These calculated values have been blurred a little, so none is exact.

Entry for a GaGeTe/ZrNCl heterobilayer: approximate r²SCAN+rVV10 with HSE06 band edges band offset CBM(top layer) − CBM(bottom layer) = 0.79 eV.
Entry for diffusion of Cu-site Pd via Cu vacancies in Cu (Fm-3m, No. 225, fcc): approximate r2SCAN vacancy formation energy (Evf) = about 1.3 eV.
In the approximate r2SCAN description of Si on C's site next to Ti on Si's site in 4H-SiC (P63mc), the minimum computed energy of the pair at 3.61 Å relative to the pair at its shortest separation (total charge 0) is about 0.3 eV.
What does approximate r²SCAN+rVV10 with HSE06 band edges give for the Schottky barrier to the conduction band of a Ti5Al2C3(0001) (R-3m) contact on AlSb(110) (F-43m) (remark: this method failed a lab check: a barrier's change between two metals on one substrate)? 0.5 eV.
At the approximate r2SCAN level, the impurity-vacancy binding energy (positive for attraction) for Mn migration by the vacancy mechanism in Ta (Im-3m, bcc, on Ta's site, paired with a vacancy of Ta) is about 0.28 eV.
Density functional theory with approximate HSE06 + SOC puts the band offset CBM(second layer) − CBM(first layer) for In0.125Al0.875As0.75P0.25/In0.3125Al0.5625Ga0.125As on GaAs(001) at 0.1 eV.
Q: What is the approximate r²SCAN (Ansatz, relaxing) segregation energy per point defect for a (20-21) grain boundary in Ru with O in hole 2? A: -1.03 eV.
As for a substitutional phosphorus impurity at the a-Ti0.50(Si,Ge)0.50-on-Si0.5Ge0.5 contact (sample 4, atomic plane 3, Si site 1, first shell of 3 Ge and 1 Si), the change in n-type Schottky barrier height with approximate r²SCAN (VASP, relaxed) comes out at -0.30 eV.
In the case of the Ti-Si pair (TiHf–SiHf) in polar orthorhombic HfO2 (Pca2_1, No. 29) (remark: the host may rearrange around Si_Hf–Ti_Hf(+2); the host may rearrange around Ti_Hf(+2)), the complex binding energy for Fermi level at the host's own trapped hole's level (positive means attraction) from approximate HSE06 is about 0.7 eV.
Within approximate r2SCAN, the (+/-) transition level above the valence band for the H-vacancy pair (H_i–V_O) in monoclinic HfO2 (remark: the atom fills the vacancy) comes to 4.23 eV.
If you need the complex binding energy for Fermi level at the host's own trapped hole's level (positive means attraction) for the vacancy-In pair (VO–InHf) in monoclinic HfO2 (P2_1/c, No. 14) (remark: the host may rearrange around In_Hf(+1)), approximate HSE06 gives 0.65 eV.
Estimated Schottky barrier to the valence band for α-Ga2O3(0001) with a K overlayer (remark: this method failed its lab check) (approximate r²SCAN with HSE06 band edges): 5.28 eV.
Turning to interstitial H in alpha-Al2O3 (R-3c), the approximate PBE0 (+/-) transition level above the valence band amounts to about 5.8 eV.
When N_i migration in Si (Fd-3m, No. 227, diamond-cubic, q=-1) is treated with approximate HSE06, the migration energy (Em) for three-dimensional transport is 0.0 eV.
Result for AlAs0.9375Sb0.0625/Al0.75Ga0.25As on GaAs(001), approximate HSE06 + SOC level, band offset VBM(first layer) − VBM(second layer): 0.0 eV.
The approximate r2SCAN prediction for the vacancy formation energy (Evf) of diffusion of Ni-site Sn via Ni vacancies in Ni (Fm-3m, No. 225, fcc) is 1.12 eV.
